Machine-learning estimates, not calculations

baddeleyite-type HfO2, F on the O site paired with a K atom occupying a Hf site by ML-HSE06 => charge-neutral pair binding energy 5.5 eV
3C-SiC, extra, interstitial F atom beside Ge at a Si site by ML-HSE06 => Fermi-level-dependent binding energy at the conduction band's bottom -0.02 eV